Q: What does ML-DFT-r2SCAN give for amorphous Mn37B63 (remark: a learned potential made the glass)?
A: The density (d) is 5.75 g/cm3.

Q: What does ML-r2SCAN+rVV10 give for amorphous 48Al2O3·37.4BaO·14.6B2O3 (remark: a learned potential made the glass)?
A: The density (d) is 3.55 g/cm3.

Q: What does ML-r2SCAN+rVV10 give for amorphous 64ZrO2·20HfO2·16TiO2 (remark: a learned potential made the glass)?
A: The density (d) is 6.11 g/cm3.

Task: estimate the ML-r2SCAN+rVV10 result for amorphous 79.8SiO2·9.3B2O3·10.9GeO2 (remark: a learned potential made the glass).
Answer: density (d) 2.31 g/cm3

Q: What does ML-r2SCAN+rVV10 give for amorphous 65ZrO2·28HfO2·7BaO (remark: a learned potential made the glass)?
A: The density (d) is 6.53 g/cm3.

Task: estimate the ML-r2SCAN+rVV10 result for a-In67Ge23Te10 (remark: a learned potential made the glass).
Answer: density (d) 6.36 g/cm3

Q: What does ML-r2SCAN+rVV10 give for amorphous 34.2Li2O·47HfO2·18.8MgO (remark: a learned potential made the glass)?
A: The density (d) is 5.93 g/cm3.

Q: What does ML-r2SCAN+rVV10 give for amorphous Mo56P44 oxide (remark: a learned potential made the glass)?
A: The density (d) is 3.86 g/cm3.

Q: What does ML-r2SCAN+rVV10 give for amorphous Zn31Sn26Si27Ga16 oxide (remark: a learned potential made the glass)?
A: The density (d) is 4.85 g/cm3.

Task: estimate the ML-r2SCAN+rVV10 result for amorphous In14Te60Se26 (remark: a learned potential made the glass).
Answer: density (d) 5.59 g/cm3

Task: estimate the ML-r2SCAN+rVV10 result for amorphous 61WO3·39GeO2 (remark: a learned potential made the glass).
Answer: density (d) 4.83 g/cm3

Task: estimate the ML-r2SCAN+rVV10 result for amorphous 69.5Ta2O5·22SiO2·8.5ZrO2 (remark: a learned potential made the glass).
Answer: density (d) 6.72 g/cm3

Task: estimate the ML-r2SCAN+rVV10 result for a-Ge37Te45S18 (remark: a learned potential made the glass).
Answer: density (d) 4.83 g/cm3

Task: estimate the ML-r2SCAN+rVV10 result for amorphous Hf39Y33Al28 oxynitride with 20% N (remark: a learned potential made the glass).
Answer: density (d) 6.61 g/cm3

Q: What does ML-DFT-r2SCAN give for Fe54Cr11B28C7 amorphous alloy (remark: a learned potential made the glass)?
A: The density (d) is 6.90 g/cm3.

Q: What does ML-r2SCAN+rVV10 give for amorphous 73.2SiO2·23.7GeO2·3.1Al2O3 (remark: a learned potential made the glass)?
A: The density (d) is 2.58 g/cm3.